1. β-Ga<sub>2</sub>O<sub>3</sub>(010) covered by TiCr<sub>2</sub>: ML-DFT (r2SCAN) interfacial energy γ -0.82 J m⁻²
2. BaHf<sub>0.75</sub>Ti<sub>0.25</sub>O<sub>3</sub>/K<sub>0.5</sub>Na<sub>0.5</sub>NbO<sub>3</sub> heterojunction, strained to SrSnO<sub>3</sub> (001): an ML model of a dielectric-dependent hybrid+SOC (remark: this method failed a lab check) E<sub>c</sub>(K<sub>0.5</sub>Na<sub>0.5</sub>NbO<sub>3</sub>) - E<sub>c</sub>(BaHf<sub>0.75</sub>Ti<sub>0.25</sub>O<sub>3</sub>) -1.25 eV